We used a machine-learned model to estimate what the named method would give for every value below; these are not calculations or measurements. Some random noise has been added.

The binding energy (positive if they attract) (between neutral defects) that surrogate HSE06 assigns to a pair made of Au in an interstitial position and substitutional Ti on the Mg site in MgO is 4.4 eV.
Surrogate HSE06 predicts the binding energy E_b (neutral defects, positive = bound) for Se on As's site next to Sn on Ga's site in zinc-blende GaAs (F-43m) to be 0.1 eV.
Surrogate HSE06 puts the binding energy (energy released when two neutral defects form a neutral pair) for a defect pair in 1L WS2 with one lithium atom in place of a host W atom next to the W monovacancy at 0.2 eV.
The table lists the surrogate HSE06 binding energy (positive if they attract) (between neutral defects) for a complex of Mo at the La position and an Al vacancy in rhombohedral perovskite LaAlO₃ as about 2.3 eV.
Surrogate HSE06 puts the binding energy (positive if they attract) (between neutral defects) for Al on Y's site next to Te on O's site in cubic Y2O3 (Ia-3) at 1.82 eV.
At the surrogate HSE06 level, the Eb (energy released on pairing) for neutral pair from neutral constituents for the boron–selenium complex (B_i–Se_S) in cubic zinc sulfide is 0.5 eV.
The surrogate HSE06 number for the pairing energy (neutral pair from neutral constituents, isolated defects minus complex) of an Y–N defect pair (Y_Si–N_O) in HfSiO4 (I41/amd) is 0.9 eV.
What does surrogate HSE06 give for the complex binding energy for neutral pair from neutral constituents (positive = bound) of a defect pair of Al in an interstitial position and Ti in an interstitial position (Alᵢ–Tiᵢ) in zinc telluride (ZnTe)? 1.5 eV.
In the case of substitutional bromine on the S site adjacent to one gold atom in place of a host W atom in 1L WS2, the neutral complex binding energy from surrogate HSE06 is 2.76 eV.
Evaluating the association energy (positive means attraction) for neutral defects for the complex formed by substitutional silicon on the oxygen site and substitutional manganese on the tin site (SiO–MnSn) in cassiterite (SnO2) with surrogate HSE06 gives 1.0 eV.
For a vacancy of Ge next to La on Ge's site in alpha-quartz GeO2 (P3121), surrogate HSE06 gives the complex binding energy for neutral pair from neutral constituents (energy cost of separating the pair) as about 3.8 eV.
If surrogate HSE06 is used for silicon replacing oxygen paired with cadmium replacing indium in bixbyite In$_{2}$O$_{3}$ (Ia-3, #206), the resulting binding energy E$_{b}$ (neutral pair from neutral constituents, energy cost of separating the pair) is 2.26 eV.
We consider Mo on Sn's site next to P on O's site in rutile SnO2 (P42/mnm), for which the surrogate HSE06 binding energy (positive if they attract) (between neutral defects) is 1.1 eV.
The table lists the surrogate HSE06 binding energy of the complex (neutral defects, energy cost of separating the pair) for the complex formed by arsenic at the sulfur position and interstitial ruthenium (As_S–Ru_i) in molybdenite (molybdenum disulphide) (P63/mmc) as 1.1 eV.
